Estimates for ideal, clean interfaces

* P63/mmc Ru(0001)/P42/mnm CoF2(100) interface: surrogate r2SCAN+rVV10 (remark: this method failed a lab check: work of separation) interfacial work of separation 0.9 J/m^2
* P63/mmc Re(0001)/P63/mmc Dy(10-10) interface: surrogate r2SCAN+rVV10 interfacial work of separation 3.6 J/m^2
* I41/amd Mo2N(001)/I4/mmm Sr4P2O(110) interface: surrogate r2SCAN+rVV10 (remark: this method failed a lab check: work of separation) interfacial work of separation 0.9 J/m^2
* Pm-3m LuPd(110)/P63/mmc Ti2InN(0001) interface: surrogate r2SCAN+rVV10 interfacial work of separation 3.3 J/m^2
* Pnma CaTiO3(010)/I-4 Cu2ZnSnS4(100) interface: surrogate r2SCAN+rVV10 interfacial work of separation 0.4 J/m^2
* RuSi(110)/Be(0001) interface: surrogate r2SCAN+rVV10 (remark: this method has passed no lab check, and failed one on pairs that react) interfacial work of separation 3.2 J/m^2
* Pm-3m Ti3AlC(100)/R-3m CuAlO2(01-12) interface: surrogate r2SCAN+rVV10 (remark: this method failed a lab check: work of separation) interfacial work of separation 2.1 J/m^2
* P6/mmm YCu5(11-21) on Imma BaAg2(011): surrogate r2SCAN+rVV10 interfacial work of separation 1.7 J/m^2
* P63/mmc C(0001)/Pnma ThSe2(001) interface: surrogate r2SCAN+rVV10 (remark: this method failed a lab check: work of separation) interfacial work of separation 0.3 J/m^2
* P63/mmc Os(10-11)/Pmn21 Ag3PSe4(010) interface: surrogate r2SCAN+rVV10 (remark: this method failed a lab check: work of separation) interfacial work of separation 2.4 J/m^2
* NiGe(210)/CoAl(110) interface: surrogate r2SCAN+rVV10 (remark: this method has passed no lab check, and failed one on pairs that react) interfacial work of separation 2.8 J/m^2
* Pnma YScO3(001) on Pm-3m SrTiO3(110): surrogate r2SCAN+rVV10 interfacial work of separation 3 J/m^2